# Estimates from a network trained on simulations for known or invented materials (not calculations)

ML-r²SCAN run on LiTlHgF4 (P21/m) finished: shear elastic modulus = 9.0 GPa
ML-r²SCAN+rVV10 run on CoS (2L) (remark: this method failed a lab check) finished: separation work = 0.412 J/m2